Machine-learning estimates, not calculations

ML-r²SCAN+rVV10 predicts that a TiSi2(001) [Cmcm]/orthorhombic Ti9Se2(010) stack has an ideal work of separation of 2.7 J m-2.

ML-r²SCAN+rVV10 gives a tetragonal NbAs(001)/half-Heusler YPtSb(100) stack (remark: this method failed a lab check: work of separation) an ideal work of separation of 2.88 J m-2.

ML-r²SCAN+rVV10 predicts that P63/mmc Mo2GaC(0001) on Pm-3n Nb3Au(100) has an ideal work of separation of 5.1 J m-2.

ML-r²SCAN+rVV10 gives a fcc Pd(111)/cubic NiMnSb(110) stack an ideal work of separation of 3.55 J m-2.

ML-r²SCAN+rVV10 predicts that R-3m KYS2(10-14) on Imma BaPbO3(121) has an ideal work of separation of 0.83 J m-2.

ML-r²SCAN+rVV10 gives a cubic BaZrO3(100)/cubic GeTe(111) stack an ideal work of separation of 0.76 J m-2.

ML-r²SCAN+rVV10 gives a tetragonal V3B2(100)/cubic LuMg(100) stack an ideal work of separation of 3.67 J m-2.

ML-r²SCAN+rVV10 predicts that a tetragonal Hf2Ge(211)/rhombohedral Ni3C(01-12) stack has an ideal work of separation of 4.21 J m-2.

ML-r²SCAN+rVV10 gives a hexagonal TaS2(0001)/hexagonal Pt2Ge(11-21) stack an ideal work of separation of 1.13 J m-2.

ML-r²SCAN+rVV10 predicts that a L12 CuAu3(100)/oP10-CrB4(101) stack has an ideal work of separation of 3.08 J m-2.

ML-r²SCAN+rVV10 gives an orthorhombic NiGe(101)/cubic NbO(100) stack an ideal work of separation of 3.33 J m-2.

ML-r²SCAN+rVV10 predicts that a cubic FeSi(110)/skutterudite CoSb3(110) stack has an ideal work of separation of 2.49 J m-2.

ML-r²SCAN+rVV10 predicts that a hexagonal NbSi2(10-11)/hexagonal CdSe(11-20) stack (remark: this method failed a lab check: work of separation) has an ideal work of separation of 1.15 J m-2.

ML-r²SCAN+rVV10 gives a tetragonal CaO2(001)/orthorhombic Te2SO7(010) stack an ideal work of separation of 0.22 J m-2.

ML-r²SCAN+rVV10 predicts that an orthorhombic SrNbO3(010)/stannite Ag2ZnSnS4(001) stack (remark: this method failed a lab check: work of separation) has an ideal work of separation of 1.82 J m-2.

ML-r²SCAN+rVV10 predicts that Pnma SrZrO3(010) on Fm-3m RbF(100) has an ideal work of separation of 1.54 J m-2.

ML-r²SCAN+rVV10 predicts that a rutile IrO2(110)/MoSi2-type TaNi2(112) stack has an ideal work of separation of 4.87 J m-2.

ML-r²SCAN+rVV10 gives a cubic CoSi(110)/tetragonal Ni3P(110) stack an ideal work of separation of 2.75 J m-2.

ML-r²SCAN+rVV10 gives an orthorhombic Hf3AlN(010)/monoclinic Y2SiO5(20-1) stack (remark: this method failed a lab check: work of separation) an ideal work of separation of 1.86 J m-2.

ML-r²SCAN+rVV10 gives a tetragonal CoSn2(110)/tetragonal V5Si3(101) stack an ideal work of separation of 3.08 J m-2.

ML-r²SCAN+rVV10 gives a hexagonal MgB2(0001)/L10 NbIr(110) stack an ideal work of separation of 5.61 J m-2.

ML-r²SCAN+rVV10 predicts that P63/mmc Zr3Al3C5(0001) on Pm-3m ScPd3(100) has an ideal work of separation of 3.84 J m-2.

ML-r²SCAN+rVV10 gives Sc(0001) on top of β-gallia-structured Ga2O3(100) (remark: this method failed a lab check: a work of adhesion's change between two substrates) an ideal work of separation of 2.38 J m-2.

ML-r²SCAN+rVV10 predicts that a cubic RbCl(110)/fergusonite GdNbO4(110) stack has an ideal work of separation of 0.81 J m-2.

ML-r²SCAN+rVV10 gives Pm-3m TbZn(100) on C2/m Al2O3(100) (remark: this method failed a lab check: work of separation) an ideal work of separation of 1.18 J m-2.

ML-r²SCAN+rVV10 gives an orthorhombic BaPd(111)/orthorhombic ScGe(010) stack an ideal work of separation of 1.35 J m-2.

ML-r²SCAN+rVV10 gives a monoclinic Pd5B2(201)/cubic HfO2(110) stack (remark: this method failed a lab check: work of separation) an ideal work of separation of 1.49 J m-2.

ML-r²SCAN+rVV10 predicts that a C15 HfMo2(100)/hexagonal AlB2(0001) stack has an ideal work of separation of 5 J m-2.

ML-r²SCAN+rVV10 gives a hexagonal TaSi2(10-11)/trigonal ZrTe2(0001) stack an ideal work of separation of 0.77 J m-2.

ML-r²SCAN+rVV10 predicts that a hexagonal Hf(0001)/cubic TiIr3(100) stack has an ideal work of separation of 6.57 J m-2.

ML-r²SCAN+rVV10 gives a cubic TiRu(111)/tetragonal CuAl2(101) stack an ideal work of separation of 4.54 J m-2.

ML-r²SCAN+rVV10 gives a rhombohedral RbTmO2(10-14)/orthorhombic CaCl2(010) stack an ideal work of separation of 0.52 J m-2.